Compound	Space group	Theory	R at the reflectance dip [%]
Y5LaMg6	Immm	ML-r2SCAN meta-GGA	49
SScSeY	R3m	ML-r2SCAN meta-GGA	16
Cu4IrScTh5Tl2	Pnma	ML-r2SCAN meta-GGA	50
In11RhY	C2/m	ML-r2SCAN meta-GGA	70
As3Cd2O2Sc4	I4/mmm	ML-r2SCAN meta-GGA	27
Sr2CaN	Immm	ML-r2SCAN+rVV10	18
WMn4Ni8Cd8	P4/m	ML-r2SCAN meta-GGA	49
CuGd8	I4/mmm	ML-r2SCAN meta-GGA	46
Ce6In3P2Pd	C2/m	ML-r2SCAN+rVV10	40
Nb6CS5	C2/m	ML-r2SCAN meta-GGA	45
MoNSn	Fddd	ML-r2SCAN meta-GGA	47
As3B3N9Sc4Ti5	Cmm2	ML-r2SCAN meta-GGA	30
VW6Cr	Cmmm	ML-r2SCAN meta-GGA	52
Sc5Se3	Pnma	ML-r2SCAN meta-GGA	29
CuHf2YZn2	P-31m	ML-r2SCAN meta-GGA	43
Ba5Fe3Ir3Sb4Zr	P4/mmm	ML-r2SCAN meta-GGA	36